{"compound": "lanthanum aluminium oxide (LaAlO₃)", "space_group": "Cmcm", "system": "F dopant on an O site, in the growth that favours it most", "method": "ML-r2SCAN with HSE06 band edges", "remark": "further charges may be stable", "formation energy ΔEf with the Fermi level at the center of the bandgap [eV]": -0.66}
{"compound": "Al₄SnSe₇", "space_group": "Pc", "system": "N dopant on a Se site, in the growth that favours it most", "method": "ML-r2SCAN+rVV10 with HSE06 band edges", "remark": "further charges may be stable", "formation energy ΔEf with the Fermi level at the center of the bandgap [eV]": 1.17}
{"compound": "LuAG (lutetium aluminium garnet)", "system": "Cl dopant on an O site, in the growth that favours it most", "method": "ML-r2SCAN with HSE06 band edges", "remark": "further charges may be stable", "formation energy ΔEf with the Fermi level at the center of the bandgap [eV]": 1.66}
{"compound": "KMoO₃(OH)", "space_group": "P4/mmm", "system": "missing Mo atom, in the growth that favours it most", "method": "ML-r2SCAN with HSE06 band edges", "remark": "further charges may be stable", "formation energy ΔEf with the Fermi level at the center of the bandgap [eV]": 5.59}
{"compound": "rhenium ditelluride (ReTe₂)", "space_group": "P1̄", "system": "interstitial Zn", "method": "an ML model of the study of a defect (r2SCAN+rVV10, against HSE06's band edges)", "remark": "further charges may be stable", "mid-gap defect formation energy in the most favourable chemical-potential limit [eV]": 2.38}
{"compound": "Li₆CaTe₄", "space_group": "P4₂/nmc", "system": "missing Li atom, in the growth that favours it most", "method": "ML-r2SCAN with HSE06 band edges", "remark": "further charges may be stable", "formation energy ΔEf with the Fermi level at the center of the bandgap [eV]": -0.03}
{"compound": "Ag₂ZnGeSe₄", "space_group": "Pmn2₁", "system": "Zn on the Ag site, in the growth that favours it most", "method": "ML-r2SCAN with HSE06 band edges", "remark": "further charges may be stable", "formation energy ΔEf with the Fermi level at the center of the bandgap [eV]": 0.39}
{"compound": "Cd₂SeS", "space_group": "P4̄m2", "system": "Bi dopant on a Cd site, in the growth that favours it most", "method": "ML-r2SCAN+rVV10 with HSE06 band edges", "remark": "further charges may be stable", "formation energy ΔEf with the Fermi level at the center of the bandgap [eV]": 0.42}
{"compound": "Na₂CaY₄Si₅O₁₇", "space_group": "Pc", "system": "Ta dopant on a Si site, in the growth that favours it most", "method": "ML-r2SCAN with HSE06 band edges", "remark": "further charges may be stable", "formation energy ΔEf with the Fermi level at the center of the bandgap [eV]": 2.13}
{"compound": "Ca₆SeS₅", "space_group": "C2/m", "system": "S on the Se site, in the growth that favours it most", "method": "ML-r2SCAN+rVV10 with HSE06 band edges", "remark": "further charges may be stable", "formation energy ΔEf with the Fermi level at the center of the bandgap [eV]": -0.09}
{"compound": "LiMgAl2SbTe3", "space_group": "P-1", "system": "Li vacancy, in the growth that favours it most", "method": "ML-r2SCAN+rVV10 with HSE06 band edges", "remark": "further charges may be stable", "formation energy ΔEf with the Fermi level at the center of the bandgap [eV]": 0.42}
{"compound": "Ba2MgBi2", "space_group": "Cmc21", "system": "Eu on Ba's site, in the growth that favours it most", "method": "ML-r2SCAN+rVV10 with HSE06 band edges", "remark": "further charges may be stable", "formation energy ΔEf with the Fermi level at the center of the bandgap [eV]": 0.24}
{"compound": "BaMgTe₂O₇", "space_group": "Ama2", "system": "N dopant on an O site, in the growth that favours it most", "method": "ML-r2SCAN with HSE06 band edges", "remark": "further charges may be stable", "formation energy ΔEf with the Fermi level at the center of the bandgap [eV]": 3.93}
{"compound": "MgZn₄Te₅", "space_group": "P3m1", "system": "missing Te atom, in the growth that favours it most", "method": "ML-r2SCAN with HSE06 band edges", "remark": "further charges may be stable", "formation energy ΔEf with the Fermi level at the center of the bandgap [eV]": 2.23}
{"compound": "scandium tungstate (Sc₂W₃O₁₂)", "space_group": "Pbcn", "system": "Mn dopant on a Sc site, in the growth that favours it most", "method": "ML-r2SCAN with HSE06 band edges", "remark": "further charges may be stable", "formation energy ΔEf with the Fermi level at the center of the bandgap [eV]": 0.40}
{"compound": "ZnBeSi₂N₄", "space_group": "I4̄", "system": "Zn on the Be site, in the growth that favours it most", "method": "ML-r2SCAN with HSE06 band edges", "remark": "further charges may be stable", "formation energy ΔEf with the Fermi level at the center of the bandgap [eV]": 0.14}
{"compound": "changchengite (BiIrS)", "system": "Cl dopant on a S site, in the growth that favours it most", "method": "ML-r2SCAN with HSE06 band edges", "remark": "further charges may be stable", "formation energy ΔEf with the Fermi level at the center of the bandgap [eV]": 1.30}
{"compound": "Fe2ZrO5", "space_group": "Cmcm", "system": "interstitial H", "method": "an ML model of the study of a defect (r2SCAN, against HSE06's band edges, with one trapped carrier's self-interaction removed)", "remark": "further charges may be stable", "mid-gap defect formation energy in the most favourable chemical-potential limit [eV]": 0.40}
{"compound": "AgCuHgSiS₄", "space_group": "I4̄", "system": "Mn dopant on a S site, in the growth that favours it most", "method": "ML-r2SCAN with HSE06 band edges", "remark": "further charges may be stable", "formation energy ΔEf with the Fermi level at the center of the bandgap [eV]": 1.64}
{"compound": "indium(II) sulfide (InS)", "space_group": "Pnnm", "system": "Ti dopant on an In site", "method": "an ML model of the study of a defect (r2SCAN, against HSE06's band edges)", "remark": "further charges may be stable", "mid-gap defect formation energy in the most favourable chemical-potential limit [eV]": 1.74}
{"compound": "Ba2GaSbS5", "space_group": "Pnma", "system": "interstitial H", "method": "an ML model of the study of a defect (r2SCAN+rVV10, against HSE06's band edges)", "remark": "further charges may be stable", "mid-gap defect formation energy in the most favourable chemical-potential limit [eV]": 1.34}
{"compound": "In₃GaAs₄", "space_group": "P4̄3m", "system": "Au dopant on an In site, in the growth that favours it most", "method": "ML-r2SCAN+rVV10 with HSE06 band edges", "remark": "further charges may be stable", "formation energy ΔEf with the Fermi level at the center of the bandgap [eV]": 1.65}
{"compound": "PbCuScSe3", "space_group": "P21", "system": "interstitial Ag, in the growth that favours it most", "method": "ML-r2SCAN with HSE06 band edges", "remark": "further charges may be stable", "formation energy ΔEf with the Fermi level at the center of the bandgap [eV]": 1.09}